Surrogate-model predictions

Calculations on migration of the As_Si–V_Si pair in Si (charge state +1) with ML-estimated HSE06 yield a migration barrier of 1.2 eV.

With estimated HSE06, we obtain for interstitial Co next to interstitial N in monoclinic HfO2 (P21/c) a complex binding energy (neutral pair from neutral constituents, energy cost of separating the pair) of 2.46 eV.

Calculations on an As–C defect pair (As_In–C_i) in bixbyite In2O3 (Ia-3) with ML-predicted HSE06 yield a complex binding energy ((As_In-C_i)[+6] formed from As_In[+2] + C_i[+4], energy cost of separating the pair) of -1.92 eV.

Calculations on a P–H defect pair (P_O–H_i) in theta-Al2O3 (C2/m) with ML-estimated HSE06 (remark: shallow levels aren't counted) yield a (+2/0) defect level above the top of the valence band of 1.76 eV.

With ML-estimated HSE06, we obtain for Sn on Al's site next to interstitial Na in wurtzite AlN (P63mc) (remark: shallow levels aren't counted) a (+2/0) defect level above the top of the valence band of 3.76 eV.

Calculations on a Ge–Re defect pair (Ge_Mo–Re_Mo) in 2H-MoS2 (P63/mmc) with ML-predicted HSE06 (remark: shallow levels aren't counted) yield a (0/−1) defect level above the top of the valence band of 0.34 eV.

Calculations on a Li–N defect pair (Li_Ga–N_i) in GaN with ML-estimated HSE06 yield a complex binding energy ((Li_Ga-N_i)[+2] formed from Li_Ga[0] + N_i[+2], energy cost of separating the pair) of 3.71 eV.

Calculations on migration of the Li_C–V_C pair in CSi (F-43m) (3C, charge state +1) with ML-predicted r2SCAN yield a migration barrier of 4.53 eV.

Calculations on La on Ga's site next to La on In's site in InGaZnO4 (P2/m) (an ordered alloy) with ML-HSE06 yield a complex binding energy ((La_Ga-La_In)[0] formed from La_Ga[0] + La_In[0], energy cost of separating the pair) of 0.1 eV.

With estimated HSE06, we obtain for an I–Mg defect pair (I_O–Mg_Zr) in monoclinic O2Zr (P21/c) a complex binding energy (neutral pair from neutral constituents, energy cost of separating the pair) of 5.08 eV.

With surrogate HSE06, we obtain for C on Si's site next to interstitial Cr in zinc-blende SiGe (F-43m) (an ordered alloy) a complex binding energy (neutral pair from neutral constituents, energy cost of separating the pair) of 0.4 eV.

With ML-estimated HSE06, we obtain for a Fe–Zr defect pair (Fe_Si–Zr_Hf) in zircon-type HfO4Si a complex binding energy (n-type limit, EF = Ec, energy cost of separating the pair) of -0.39 eV.

Calculations on Zr_i migration in AsGa (charge state 0) with ML-predicted HSE06 yield a migration barrier of 1.79 eV.

With ML-estimated HSE06, we obtain for a F–O defect pair (F_i–O_i) in beta-Ga2O3 a complex binding energy (Fermi level at the host's own trapped hole's level, energy cost of separating the pair) of 0.3 eV.

Calculations on a Mn–Re defect pair (Mn_Ga–Re_Ga) in GaP with ML-estimated HSE06 yield a complex binding energy (neutral pair from neutral constituents, energy cost of separating the pair) of 1.08 eV.

With estimated HSE06, we obtain for C on O's site next to Mg on La's site in hexagonal La2O3 (P-3m1) (remark: shallow levels aren't counted) a (+1/−1) defect level above the top of the valence band of 3.4 eV.

Calculations on B on Zr's site next to Zr on Hf's site in HfZrO4 (Pc) (an ordered alloy) with ML-HSE06 (remark: shallow levels aren't counted) yield a (−1/−3) defect level above the top of the valence band of 5.17 eV.